ML estimates (not first-principles results):

1. ScAl3/Si (110) metal-semiconductor junction: ML-r2SCAN with HSE06 band edges (remark: this method failed a lab check) barrier height ΦBn 0.4 eV
2. Ca5Ge3/In2AsP (001) metal-semiconductor junction: ML-r2SCAN with HSE06 band edges (remark: this method failed a lab check) barrier height ΦBn -0.3 eV
3. TiTe on ZnO(0001): ML-r2SCAN with HSE06 band edges (remark: this method failed a lab check) barrier height ΦBn -0.7 eV
4. YPt2/CdZnTe2 (001) metal-semiconductor junction: ML-r2SCAN with HSE06 band edges (remark: this method failed a lab check) barrier height ΦBn 0.5 eV
5. Mo3P/AlGaN2 (000-1) metal-semiconductor junction: ML-r2SCAN with HSE06 band edges (remark: this method failed a lab check) barrier height ΦBn 1.7 eV
6. VB2/β-Ga2O3 (001) metal-semiconductor junction: ML-r2SCAN with HSE06 band edges (remark: this method failed a lab check) barrier height ΦBn 0.3 eV
7. Nb3In/GaN (000-1) metal-semiconductor junction: ML-r2SCAN with HSE06 band edges (remark: this method failed a lab check) barrier height ΦBn 0.8 eV
8. NbSi2/ZnO (000-1) metal-semiconductor junction: ML-r2SCAN with HSE06 band edges (remark: this method failed a lab check) barrier height ΦBn 0.0 eV
9. Hf2Au/ZnO (0001) metal-semiconductor junction: ML-r2SCAN with HSE06 band edges (remark: this method failed a lab check) barrier height ΦBn -0.4 eV
10. RhPb2/AlN (10-10) metal-semiconductor junction: ML-r2SCAN with HSE06 band edges (remark: this method failed a lab check) barrier height ΦBn 3.1 eV
11. Pt7Cu/β-Ga2O3 (-201) metal-semiconductor junction: ML-r2SCAN with HSE06 band edges (remark: this method failed a lab check) barrier height ΦBn 1.3 eV
12. HfRu/ZnO (10-10) metal-semiconductor junction: ML-r2SCAN with HSE06 band edges (remark: this method failed a lab check) barrier height ΦBn -0.2 eV
13. Cr on Si(110): ML-r2SCAN with HSE06 band edges (remark: this method failed a lab check) barrier height ΦBn 0.4 eV
14. PdTe on β-Ga2O3(100): ML-r2SCAN with HSE06 band edges (remark: this method failed a lab check) barrier height ΦBn 1.1 eV
15. VB/ZnS (001) metal-semiconductor junction: ML-r2SCAN with HSE06 band edges (remark: this method failed a lab check) barrier height ΦBn 1.1 eV
16. GdB2/O-terminated diamond (001) metal-semiconductor junction: ML-r2SCAN with HSE06 band edges (remark: this method failed a lab check; 4f levels left out) barrier height ΦBn 3.3 eV
17. ScZn12 on 6H-SiC(000-1): ML-r2SCAN with HSE06 band edges (remark: this method failed a lab check) barrier height ΦBn 2.2 eV
18. FeSn/InGaP2 (110) metal-semiconductor junction: ML-r2SCAN with HSE06 band edges (remark: this method failed a lab check) barrier height ΦBn 0.8 eV
19. Mo2N on ZnTe(110): ML-r2SCAN with HSE06 band edges (remark: this method failed a lab check) barrier height ΦBn 1.1 eV
20. Pt3In/SiGe (001) metal-semiconductor junction: ML-r2SCAN with HSE06 band edges (remark: this method failed a lab check) barrier height ΦBn 0.8 eV
21. Hf5Si3/In2AsP (001) metal-semiconductor junction: ML-r2SCAN with HSE06 band edges (remark: this method failed a lab check) barrier height ΦBn 0.0 eV
22. RhIn on O-terminated diamond(111): ML-r2SCAN with HSE06 band edges (remark: this method failed a lab check) barrier height ΦBn 4.2 eV
23. HfGa2 on c-BN(001): ML-r2SCAN with HSE06 band edges (remark: this method failed a lab check) barrier height ΦBn 3.1 eV
24. TaGe2/SiGe (001) metal-semiconductor junction: ML-r2SCAN with HSE06 band edges (remark: this method failed a lab check) barrier height ΦBn 0.7 eV
25. Ru2B3/InP (001) metal-semiconductor junction: ML-r2SCAN with HSE06 band edges (remark: this method failed a lab check) barrier height ΦBn 0.3 eV
26. TiC on BP(110): ML-r2SCAN with HSE06 band edges (remark: this method failed a lab check) barrier height ΦBn 1.2 eV
27. CuS/GaN (000-1) metal-semiconductor junction: ML-r2SCAN with HSE06 band edges (remark: this method failed a lab check) barrier height ΦBn 2.0 eV
28. Ta5Si3/α-Ga2O3 (0001) metal-semiconductor junction: ML-r2SCAN with HSE06 band edges (remark: this method failed a lab check) barrier height ΦBn 0.5 eV
29. Pt2Ga3 on CdS(10-10): ML-r2SCAN with HSE06 band edges (remark: this method failed a lab check) barrier height ΦBn 0.3 eV
30. ErAu on GaP(001): ML-r2SCAN with HSE06 band edges (remark: this method failed a lab check; 4f levels left out) barrier height ΦBn 0.8 eV
31. VPd3/Si (111) metal-semiconductor junction: ML-r2SCAN with HSE06 band edges (remark: this method failed a lab check) barrier height ΦBn 0.6 eV
32. BaSi6/SiGe (110) metal-semiconductor junction: ML-r2SCAN with HSE06 band edges (remark: this method failed a lab check) barrier height ΦBn 0.8 eV